Surrogate-model predictions

With ML-r2SCAN+rVV10, we obtain for Zr3AlN(001) (Cmcm) on Li(100) (Im-3m) a W_sep of 1.8 J m-2.
Calculations on Zr(10-11) (P63/mmc) on Os(10-11) (P63/mmc) with ML-r2SCAN+rVV10 yield a W_sep of 5.6 J m-2.
With ML-r2SCAN+rVV10, we obtain for a film of K(110) on YB-terminated YB2(11−21) (remark: this method has passed no lab check, and failed one on pairs that react) a W_sep of 0.9 J m-2.
Calculations on Ta(110) (Im-3m) on 4H SiC(10-10) with ML-r2SCAN+rVV10 (remark: this method failed a lab check: work of separation) yield a W_sep of 3.9 J m-2.
Calculations on W2B(211) (I4/mcm) on LaOBr(001) (P4/nmm) with ML-r2SCAN+rVV10 (remark: this method failed a lab check: work of separation) yield a W_sep of 0.5 J m-2.
Calculations on R-3m PtCoO2(01-12) on R-3m CuCrO2(01-12) with ML-r2SCAN+rVV10 (remark: this method failed a lab check: work of separation) yield a W_sep of 2.8 J m-2.
Calculations on HfC(100) (Fm-3m) on AuSn(10-11) (P63/mmc) with ML-r2SCAN+rVV10 yield a W_sep of 1.6 J m-2.
Calculations on Ag2F(10-10) (P-3m1) on Ag3AsS3(11-20) (R3c) with ML-r2SCAN+rVV10 (remark: this method failed a lab check: work of separation) yield a W_sep of 0.9 J m-2.
Calculations on Fm-3m LaSb(100) on I-4 Cu2ZnSnS4(100) with ML-r2SCAN+rVV10 (remark: this method failed a lab check: work of separation) yield a W_sep of 1 J m-2.
With ML-r2SCAN+rVV10, we obtain for YbSi2(11-21) (P6/mmm) on Ta(110) (Im-3m) a W_sep of 3.7 J m-2.
With ML-r2SCAN+rVV10, we obtain for MgB2(10-11) (P6/mmm) on BaNb4O6(001) (P4/mmm) a W_sep of 1.3 J m-2.
With ML-r2SCAN+rVV10, we obtain for LaS(100) (Fm-3m) on TiIr3(100) (Pm-3m) a W_sep of 2.8 J m-2.
With ML-r2SCAN+rVV10, we obtain for LaSe(100) (Fm-3m) on Mo2GaC(0001) (P63/mmc) a W_sep of 2.2 J m-2.
Calculations on Re(0001) (P63/mmc) on MgTe2(110) (Pa-3) with ML-r2SCAN+rVV10 (remark: this method failed a lab check: work of separation) yield a W_sep of 2 J m-2.
With ML-r2SCAN+rVV10, we obtain for TaIr3(100) (Pm-3m) on LaTaO4(100) (P21/c) (remark: this method failed a lab check: work of separation) a W_sep of 2 J m-2.
Calculations on Hf3Ge2(111) (P4/mbm) on MgB2(10-10) (P6/mmm) with ML-r2SCAN+rVV10 yield a W_sep of 4.4 J m-2.
Calculations on P6/mmm YCo5(11-21) on Fm-3m Ir(111) with ML-r2SCAN+rVV10 yield a W_sep of 4.7 J m-2.
Calculations on a film of Cd(0001) on B-terminated TaB2(0001) with ML-r2SCAN+rVV10 (remark: this method has passed no lab check, and failed one on pairs that react) yield a W_sep of 1.5 J m-2.
Calculations on a film of Ir(111) on NbO(110) with ML-r2SCAN+rVV10 (remark: this method has passed no lab check, and failed one on pairs that react) yield a W_sep of 3.7 J m-2.
With ML-r2SCAN+rVV10, we obtain for a film of Al(001) on C-terminated Ti3AlC(001) (remark: this method has passed no lab check, and failed one on pairs that react) a W_sep of 2.5 J m-2.
With ML-r2SCAN+rVV10, we obtain for Tm(0001) (P63/mmc) on W5Si3(101) (I4/mcm) a W_sep of 3.8 J m-2.
Calculations on Fm-3m Rh(100) on P63/mmc Re(10-10) with ML-r2SCAN+rVV10 yield a W_sep of 5.8 J m-2.
With ML-r2SCAN+rVV10, we obtain for a film of Ni(001) on Li3PO4(010) (remark: this method failed a lab check: a work of adhesion's change between two substrates) a W_sep of 0.9 J m-2.
Calculations on Mo2GaC(0001) (P63/mmc) on Al(110) (Fm-3m) with ML-r2SCAN+rVV10 yield a W_sep of 4 J m-2.